Values estimated by a neural network (not simulated directly):

[ML-r²SCAN+rVV10 with HSE06 band edges] Ti3ZrS8 (R-3m), chlorine substitutional on sulfur (remark: further charges may be stable): (+/0) donor level above the valence band = 0.86 eV
[ML-PBE0] BaZrV2O8 (C2/m), vanadium vacancy (remark: further charges may be stable): (+/0) donor level above the valence band = 2.60 eV
[ML-r²SCAN with HSE06 band edges] Sc3GaO6 (R-3), Zr on Sc's site (remark: further charges may be stable): (+/0) donor level above the valence band = 5.48 eV
[ML-r²SCAN with HSE06 band edges] HgCdS2 (P-4m2), S on Hg's site (remark: further charges may be stable): (+/0) donor level above the valence band = 0.61 eV